Surrogate-model predictions

We ran ML-predicted HSE06 on the Na-on-Hf substitution directly beside C on the O sublattice in HfO2 (Pca21) and found that its fixed-charge binding energy (q = 0) is 2.83 eV.